N in Pnna / ML-r2SCAN / lattice contribution to the thermal conductivity at 300 K (directional average, single isotope per element, r2SCAN + BTE): 5 W/m·K
MgScAlTiO6 in P21/c, #14 / ML-r2SCAN / lattice contribution to the thermal conductivity at 300 K (directional average, single isotope per element, r2SCAN + BTE): 7 W/m·K
BaNiO2 in Pna21, at 300 K / ML-r2SCAN / phonon thermal conductivity of the isotopically pure crystal: 2.2 W/m·K
InGe3N5 in Pca21, #29, temperature: 300 / ML-r2SCAN / lattice contribution to the thermal conductivity at 300 K (directional average, single isotope per element, r2SCAN + BTE): 16 W/m·K
RbFeS2 in C2/c, #15, T = 300 K / ML-r2SCAN / phonon thermal conductivity of the isotopically pure crystal: 1.8 W/m·K
Ca2Cu(BO3)2 in P-1, #2, T = 300 K / ML-r2SCAN / phonon thermal conductivity of the isotopically pure crystal: 4 W/m·K
MgMnIrO6 in P-31c, #163, T = 300 K / ML-r2SCAN+U / phonon thermal conductivity of the isotopically pure crystal: 11 W/m·K
KBiClF3 in Pbca, #61, temperature: 300 / ML-r2SCAN / lattice contribution to the thermal conductivity at 300 K (directional average, single isotope per element, r2SCAN + BTE): 0.8 W/m·K
ZnInAlSe4 in I-4, #82, T = 300 K / ML-r2SCAN+rVV10 / phonon thermal conductivity of the isotopically pure crystal: 7 W/m·K
RbMnHP3O10 in C2, #5, T = 300 K / ML-r2SCAN+U / phonon thermal conductivity of the isotopically pure crystal: 1.7 W/m·K
Li2Mg5V7O23 in P21/m, at 300 K / ML-r2SCAN+U / phonon thermal conductivity of the isotopically pure crystal: 3.1 W/m·K
CaGaP in Pna21, #33 / ML-r2SCAN / lattice contribution to the thermal conductivity at 300 K (directional average, single isotope per element, r2SCAN + BTE): 3 W/m·K
Ca3SiTeO7 in P21, at 300 K / ML-r2SCAN / phonon thermal conductivity of the isotopically pure crystal: 1.4 W/m·K
Rh3InS6 in Iba2, #45, temperature: 300 / ML-r2SCAN+rVV10 / lattice contribution to the thermal conductivity at 300 K (directional average, single isotope per element, r2SCAN + BTE): 11 W/m·K
AlMoO3 in R3m, #160, T = 300 K / ML-r2SCAN+U / phonon thermal conductivity of the isotopically pure crystal: 43 W/m·K
CdAl2GeN4 in Pmn21, temperature: 300 / ML-r2SCAN / lattice contribution to the thermal conductivity at 300 K (directional average, single isotope per element, r2SCAN + BTE): 48 W/m·K